Crystal & Theory & Remark & ε$_s$ \\
\hline
amorphous B$_{0.87}$Nb$_{0.13}$O$_x$ & ML-r2SCAN & a learned potential made the glass & 5.06 \\
amorphous S$_{0.82}$Te$_{0.14}$Sb$_{0.04}$ & ML-r2SCAN & a learned potential made the glass & 8.9 \\
amorphous Al94La4Y2 oxynitride with 94% N & ML-r2SCAN & a learned potential made the glass & 11.4 \\
amorphous In69Ga23As8 oxide & ML-r2SCAN & a learned potential made the glass & 14.8 \\
amorphous Si12Ge11Te77 & ML-r2SCAN & a learned potential made the glass & 21.5 \\
amorphous silicon hafnium oxynitride (Si$_{0.77}$Hf$_{0.23}$O$_{0.124}$N$_{1.251}$) & ML-r2SCAN & a learned potential made the glass & 11.6 \\
amorphous Si70Ga30 oxynitride with 72% N & ML-r2SCAN & a learned potential made the glass & 9.1 \\
amorphous Ti64Se30W6 oxide & ML-r2SCAN & a learned potential made the glass & 20.7 \\
amorphous silicon aluminum barium boron oxynitride (Si$_{0.86}$Al$_{0.07}$Ba$_{0.04}$B$_{0.03}$O$_{0.935}$N$_{0.65}$) & ML-r2SCAN & a learned potential made the glass & 6.40 \\
amorphous aluminum silicon zirconium oxynitride (Al$_{0.59}$Si$_{0.22}$Zr$_{0.19}$O$_{0.906}$N$_{0.532}$) & ML-r2SCAN & a learned potential made the glass & 11.7 \\
amorphous Ag57Ge22Hf21 oxide & ML-r2SCAN & a learned potential made the glass & 15.4 \\
amorphous Ge$_{0.6}$Zr$_{0.18}$Al$_{0.11}$Si$_{0.11}$O$_{1.94}$ & ML-r2SCAN & a learned potential made the glass & 8.0 \\
amorphous La$_{0.49}$Pb$_{0.35}$Zr$_{0.16}$O$_{1.41}$ & ML-r2SCAN & a learned potential made the glass & 23.1 \\
amorphous Ti$_{0.5}$Hf$_{0.34}$Ba$_{0.16}$O$_{1.84}$ & ML-r2SCAN & a learned potential made the glass & 20.7 \\
amorphous In$_{0.6}$Zn$_{0.22}$Bi$_{0.18}$O$_{1.39}$ & ML-r2SCAN & a learned potential made the glass & 18.0 \\
amorphous SiTiO$_x$ (Si:Ti = 56:44) & ML-r2SCAN & a learned potential made the glass & 8.2 \\